Within ML-r2SCAN with spin–orbit coupling, LaBiPdS$_5$ [P2$_1$/c, No. 14] is found to have a VB spin-splitting coefficient α of 0.000 eV Å.